Estimated by a model fitted to DFT

Ti2GaN(0001) on a rock-salt NbN(100) substrate; estimated r²SCAN+rVV10; work of separation 3.63 J/m²
YbHg(110) on a TiN(100) substrate; estimated r²SCAN+rVV10; work of separation 1.55 J/m²
R-3m MoB2(10-14) on P-3m1 CaMg2As2(0001); estimated r²SCAN+rVV10 (remark: this method failed a lab check: work of separation); work of separation 1.53 J/m²
Ti2N(101)–W(110) interface; estimated r²SCAN+rVV10 (remark: this method has passed no lab check, and failed one on pairs that react); work of separation 3.72 J/m²
Sr2GeSe4(100) on an YAlO3(001) substrate; estimated r²SCAN+rVV10; work of separation 0.7 J/m²
P63/mmc RhTe(10-10) on I4/mmm Bi2O2Te(101); estimated r²SCAN+rVV10 (remark: this method failed a lab check: work of separation); work of separation 0.34 J/m²
TiNiSn(110) on a Pb3O4(110) substrate; estimated r²SCAN+rVV10; work of separation 1.95 J/m²
WN(10-10) on a PdSi(011) substrate; estimated r²SCAN+rVV10; work of separation 1.33 J/m²
Li3PO4(110)–Cd(0001) interface; estimated r²SCAN+rVV10 (remark: this method failed a lab check: a work of adhesion's change between two substrates); work of separation 0.36 J/m²
Mo3Ge(100) on a Cr3Si(100) substrate; estimated r²SCAN+rVV10; work of separation 4.4 J/m²
TbTe(100) on a ScAuSn(100) substrate; estimated r²SCAN+rVV10 (remark: this method failed a lab check: work of separation); work of separation 1.4 J/m²
Pm-3m CuAu3(100) on Pnma Ir3Si4(100); estimated r²SCAN+rVV10; work of separation 2.95 J/m²
NiSi2(110) on a Fe3Si(100) substrate; estimated r²SCAN+rVV10; work of separation 3.83 J/m²
Fm-3m PtIn2(111) on Fd-3m Ge(110); estimated r²SCAN+rVV10 (remark: this method failed a lab check: work of separation); work of separation 1.47 J/m²
Pd2Si(10−11)–CuPd(110) interface; estimated r²SCAN+rVV10 (remark: this method has passed no lab check, and failed one on pairs that react); work of separation 3.1 J/m²
SrAg5(11-21) on a LaPt2(111) substrate; estimated r²SCAN+rVV10; work of separation 2.01 J/m²
PbSe(110) on an AlInAs2(100) [zincblende (110)] substrate; estimated r²SCAN+rVV10; work of separation 1.02 J/m²
BAsO4(100) on a NaF(100) substrate; estimated r²SCAN+rVV10; work of separation 0.22 J/m²
Pt2Si(112) on a TbZn(110) substrate; estimated r²SCAN+rVV10; work of separation 3.25 J/m²
P63/mmc Nb2AlC(10-10) on P3121 Te(10-10); estimated r²SCAN+rVV10 (remark: this method failed a lab check: work of separation); work of separation 1.88 J/m²
Pd4Se(110) on a Ni3Sn4(100) substrate; estimated r²SCAN+rVV10; work of separation 3.4 J/m²
WN(0001) on a ScSb(100) substrate; estimated r²SCAN+rVV10; work of separation 3.04 J/m²
CuAl(10-1) on a Zr5Te4(110) substrate; estimated r²SCAN+rVV10; work of separation 1.3 J/m²
LaOBr(001)–Al3Sc(111) interface; estimated r²SCAN+rVV10 (remark: this method failed a lab check: a work of adhesion's change between two substrates); work of separation 0.29 J/m²
Sn(100) on a Cr2AlC(0001) substrate; estimated r²SCAN+rVV10; work of separation 3.15 J/m²
P4/mmm CoPt(100) on Cmce KO(111); estimated r²SCAN+rVV10 (remark: this method failed a lab check: work of separation); work of separation 0.65 J/m²
Cr3C(010) on a Cr3C2(001) substrate; estimated r²SCAN+rVV10; work of separation 5.9 J/m²
Ti2GaN(0001) on a HfSi(210) substrate; estimated r²SCAN+rVV10; work of separation 3.9 J/m²
Fm-3m Ir(111) on C2/m CoGe(110); estimated r²SCAN+rVV10; work of separation 4.25 J/m²
KBr(001)–Al(111) interface; estimated r²SCAN+rVV10 (remark: this method failed a lab check: a work of adhesion's change between two substrates); work of separation 0.28 J/m²
ThP(100) on a Cu3Ge(001) substrate; estimated r²SCAN+rVV10; work of separation 2.16 J/m²
PtSe2(0001) on a CuMnAs(100) substrate; estimated r²SCAN+rVV10; work of separation 1.09 J/m²